Surrogate-model predictions

diamond cubic Si (Fd-3m), Lu on Si's site next to interstitial Ni by ML-predicted HSE -> E$_b$ (Lu$_\text{Si}^{0}$ + Ni$_\text{i}^{0}$ → (Lu$_\text{Si}$–Ni$_\text{i}$)$^{0}$, positive if bound) 0.61 eV